Learned estimates of DFT results for materials that may not exist (not first-principles results).

formula; space group; case; functional; remark; result
Ti0.41Zr0.33Ta0.26O2.13 glass; -; -; ML-DFT-r2SCAN; a learned potential made the glass; static dielectric constant 24.3
Ba4Cr4O11; Pnnm, orthorhombic; -; ML-DFT-HSE06; -; predicted band gap 1.44 eV
AlAs(100)/BaSnO3(100) stack, lattice match 2; -; -; ML-r²SCAN+rVV10 with HSE06 band edges; -; valence offset (film less substrate) 2.40 eV
Ti0.9Zn0.1O1.38N0.35/GaN insulator-semiconductor interface; -; -; ML-r²SCAN with hybrid band edges; "a learned potential made the glass; this method failed a lab check"; electron barrier 0.27 eV
Ir4Si5(001) deposited on ZnTe(100); -; -; ML-r²SCAN+rVV10; this method failed a lab check; work of separation 1.24 J/m²
KWO4Br; P-1; -; ML-r²SCAN+U; -; predicted band gap 2.25 eV
CsBC2F8; P21/m, monoclinic; 300 K; ML-DFT-r2SCAN; -; isotopically pure lattice thermal conductivity 0.63 W/(m K)
LaCo10Ga3; Fmm2, orthorhombic; -; ML-PBEsol + spin-orbit coupling; -; resistivity at 300 K 52 μΩ cm
CsNaMgO2; C2/c; -; ML-DFT-r2SCAN; without LO-TO splitting; highest zone-center phonon frequency 564 cm⁻¹
CsN8Bi3; P21/m, monoclinic; -; ML-r²SCAN+rVV10; -; predicted band gap 1.04 eV
Zn2Cd4Te2SO15; P2221, orthorhombic; -; ML-DFT-r2SCAN; -; predicted band gap 2.15 eV
AcZr4TcPt2; P-43m, cubic; -; ML-DFT-r2SCAN; -; plasma energy in r2SCAN 3.06 eV